Surrogate-model predictions

3C-GaP, Al on Ga's site next to Sn on Ga's site by ML-predicted HSE06 -> binding energy (positive if they attract) (Al_Ga(0) + Sn_Ga(+1) → Al_Ga–Sn_Ga(+1)) 0.02 eV
InGaZnO4 [P2/m], Al on Ga's site next to Ga on Zn's site, an ordered alloy by ML-predicted HSE06 -> pair binding energy (Al_Ga(0) + Ga_Zn(+1) → Al_Ga–Ga_Zn(+1)) 0.02 eV